Rough figures, taken from calculations and perturbed at random

zinc-blende SiGe, vacancy left by a missing Ge atom adjacent to a vacancy on the Ge sublattice, an ordered alloy
functional: approximate HSE06
remark: v_Ge–v_Ge(+1) can rearrange into a lower defect; v_Ge–v_Ge(0) can rearrange into a lower defect; at or just beyond a band edge in HSE06
transition level above valence band (+1/0): -0.09 eV

θ-Al2O3 [C2/m], hafnium at an aluminum site paired with a Si_Al substitution
functional: approximate HSE06
defect-pair binding energy for Hf_Al(-1) + Si_Al(+1) → Hf_Al–Si_Al(0): 1.21 eV

cubic In2O3, substitutional C on the O sublattice next to substitutional Ti on the In sublattice
functional: approximate HSE06
remark: the host may rearrange around C_O–Ti_In(+5); C_O–Ti_In(+5) may not be converged; the host may rearrange around C_O(+4)
stabilization energy of the pair in C_O(+4) + Ti_In(+1) → C_O–Ti_In(+5): -0.92 eV

fluorite CaF2, mobile interstitial Si carrying total charge 0
functional: approximate r2SCAN
hopping barrier for long-range diffusion (in all three dimensions): 0.2 eV

TiO2, +4 state of Zr on interstitial sites, rutile
functional: approximate r2SCAN
remark: In r2SCAN a form with the displaced host atom further from the guest, or the host further rearranged, lies up to 0.5 eV below the lowest compact form
hopping barrier for long-range diffusion (along [0 0 1]): 1.59 eV

Si3N4 [P63/m], mobile interstitial Ti carrying total charge +2, β-phase, unpaired electrons: 2
functional: approximate HSE06
migration barrier (along [0 0 1]): 0.48 eV

silicon, Sb_Si–V_Si pair in charge state +1
functional: approximate r2SCAN
migration energy (in all three dimensions): 1.33 eV

zinc-blende GaAs, Zn occupying one Ga site next to C occupying one As site
functional: approximate HSE06
E_B (neutral): -0.16 eV

InGaZnO4 [P2/m], Li at a site normally held by Zn and W on the In sublattice side by side, an ordered alloy
functional: approximate HSE06
+2/+1 charge-state transition energy above the VBM: 2.84 eV

4H-SiC, Ti on Si's site next to a vacancy of Si
functional: approximate HSE06
remark: Ti_Si–v_Si(-4) may not be converged; Ti_Si–v_Si can rearrange into a lower defect; v_Si can rearrange into a lower defect
binding energy (positive if they attract) (Ti_Si(-1) + v_Si(-3) → Ti_Si–v_Si(-4)): 0.47 eV

ZrO2 [P21/c], Mn interstitial in the +2 charge state, monoclinic, unpaired electrons: 3
functional: approximate r2SCAN
remark: If the spin changes on the way, to 5 unpaired electrons, the barrier in r2SCAN could be as low as 2.84 eV; If the spin changes on the way, to 5 unpaired electrons, the barrier in HSE06 could be as low as 2.46 eV
kinetic barrier to long-range diffusion (along [1 0 1]): 2.9 eV

HfO2, +1 state of H on interstitial sites, polar orthorhombic
functional: approximate r2SCAN
hopping barrier for long-range diffusion (along [0 0 1]): 0.74 eV

Hf0.5Zr0.5O2 in hafnia's polar orthorhombic form, with Hf and Zr in alternate (001) planes, complex of a N atom occupying an O site and Sc substituting for Hf
functional: approximate HSE06
binding energy evaluated at mid-gap: -0.1 eV

MgO [Fm-3m], Li_Mg-Ti_Mg complex
functional: approximate HSE06
neutral complex dissociation energy: 5.33 eV

wurtzite ZnO [P63mc], N on O's site next to interstitial H
functional: approximate HSE06
remark: N_O–H_i(+4) may not be converged; the host may rearrange around N_O(+3)
pair binding energy at total charge +4: -0.52 eV

Ga2O3, Y_Ga–V_Ga complex [-3], β-phase
functional: approximate r2SCAN
remark: r2SCAN's barrier changed by +0.34 eV from the smaller supercell to the larger, so it may not be converged in the cell's size; In r2SCAN a form with the empty site further from the guest, or the host further rearranged, lies up to 0.2 eV below the lowest compact form
migration barrier (along [0 1 0]): 1.69 eV

Ir, mobile interstitial B, fcc
functional: approximate r2SCAN
energy barrier for diffusion (excluding formation) (in all three dimensions): 1.89 eV

InP [F-43m], interstitial Sn diffusion, zinc-blende, charge 0
functional: approximate r2SCAN
kinetic barrier to long-range diffusion (in all three dimensions): 0.75 eV

rhombohedral YOF, Fe_i with charge +1, unpaired electrons: 3
functional: approximate r2SCAN
migration barrier (within the (0 0 1) plane): 2.3 eV

diamond-cubic Ge [Fd-3m], F atom at an interstitial site
functional: approximate HSE06
thermodynamic charge transition level (+1/-1) from the valence band: 0.3 eV

zinc-blende BAs, Be at a site normally held by B immediately neighbouring substitutional Be on the B site
functional: approximate HSE06
0/-1 level relative to the VBM: 0.08 eV

hexagonal La2O3 [P-3m1], Al on La's site next to Y on La's site
functional: approximate HSE06
E_B (neutral): 0.47 eV

AlAs, diffusing Ta interstitials [0], zinc-blende, unpaired electrons: 1
functional: approximate r2SCAN
remark: The search reached its limit of time before it had tried every likely hop, so a lower path is likelier than usual; If the spin changes on the way, to 3 unpaired electrons, the barrier in r2SCAN could be as low as 2.01 eV
diffusion barrier (in all three dimensions): 2.37 eV

orthorhombic YF3, Ge_i [+4]
functional: approximate r2SCAN
energy barrier for diffusion (excluding formation) (along [0 1 0]): 2.22 eV